Estimates, from a fitted model

The ML-estimated formation enthalpy of Li1.7In0.3 is generally given as -0.09 eV atom⁻¹.